Predictions of a model fitted to DFT for possibly hypothetical materials

crystal & space group & method & interband ε2 (1 eV) \\
\hline
gallium scandium oxide Ga$_{2}$Sc$_{2}$O$_{7}$ & Fd$\bar{3}$m, cubic & ML-r2SCAN+U & 5.0 \\
Y3Pd2RhIr2Sn & Amm2 & ML-r²SCAN & 36 \\
Sr$_{8}$Ga$_{9}$Cu$_{3}$Sn$_{4}$Pd$_{18}$ & C2, monoclinic & ML-r²SCAN & 37 \\
CoNi3Sn8N8 & P63/mmc & ML-r²SCAN & 15 \\
Pd-In-Ni compound Pd$_{4}$In$_{3}$Ni & P4/mmm, tetragonal & ML-r²SCAN & 25 \\
Sc2NbPd4B4 & Immm & ML-r²SCAN & 28 \\
Au2As & C2/m & ML-r²SCAN & 38 \\
strontium rhodium boride SrRh$_{4}$B$_{4}$ & P4$_{2}$/n, tetragonal & ML-r²SCAN & 20 \\
Al2FeSn & Fm-3m & ML-r²SCAN & 35 \\
Ca-Y-Mn-Ni compound Ca$_{12}$Y$_{21}$Mn$_{7}$Ni$_{8}$ & Cmmm, orthorhombic & ML-r²SCAN & 31 \\
thorium bismuth arsenide Th$_{3}$Bi$_{2}$As & P$\bar{3}$m1, trigonal & ML-r2SCAN+rVV10 & 11 \\
Rh-Pd-Sn compound Rh$_{4}$PdSn$_{2}$ & P4/mmm, tetragonal & ML-r²SCAN & 40 \\
hafnium gallium phosphide Hf$_{4}$GaP & P2, monoclinic & ML-r²SCAN & 28 \\
calcium ruthenium carbide Ca$_{2}$Ru$_{2}$C$_{3}$ & P2$_{1}$/c, monoclinic & ML-r²SCAN & 17 \\
LaTiAs2Pt6 & P3m1 & ML-r²SCAN & 33 \\
Ca-Pd-Al compound CaPd$_{6}$Al & Fm$\bar{3}$m, cubic & ML-r²SCAN & 32 \\